Predictions of a model fitted to DFT for possibly hypothetical materials

* Na5Tl2Fe5Ag3Cl25 (space group P21): ML-r2SCAN+U+rVV10 effective hole mass 6 m₀
* BaSr$_2$Mo$_2$N$_2$O$_6$ (space group Imm2): ML-r2SCAN effective hole mass 1.4 m₀
* Sr$_3$PbBi$_2$O$_8$ (space group P-3m1): ML-r2SCAN effective hole mass 2.5 m₀
* BeCu(SeO3)2 (space group P-6m2): ML-r2SCAN effective hole mass 8 m₀
* Cu2PdF6 (space group P212121): ML-r2SCAN effective hole mass 12 m₀
* CsN$_3$S$_2$O$_4$ (space group P2$_1$/c): ML-r2SCAN effective hole mass 17 m₀
* SrGa$_4$Te$_7$ (space group Pmn2$_1$): ML-r2SCAN+rVV10 effective hole mass 0.9 m₀
* La$_2$Y$_4$Cu$_4$S$_9$ (space group P1): ML-r2SCAN effective hole mass 1.2 m₀
* ZnGaPO (space group P2$_1$): ML-r2SCAN+rVV10 effective hole mass 0.5 m₀
* K3Ra2SrTa3Ti3O18 (space group F-43m): ML-r2SCAN effective hole mass 2.3 m₀
* YCuTeO$_6$ (space group P-31c): ML-r2SCAN effective hole mass 6 m₀
* Na$_3$PdSc$_3$O$_8$ (space group R-3m): ML-r2SCAN effective hole mass 2.5 m₀
* Ag2Sb3I (space group Pbcn): ML-r2SCAN+rVV10 effective hole mass 0.5 m₀
* C$_{16}$H$_8$F$_6$O$_2$ (space group P2$_1$/c): ML-r2SCAN+rVV10 effective hole mass 6 m₀
* C$_8$H$_{12}$O$_4$W (space group R-3m): ML-r2SCAN+rVV10 effective hole mass 9 m₀
* SiSe$_4$ (space group Iba2): ML-r2SCAN+rVV10 effective hole mass 1.3 m₀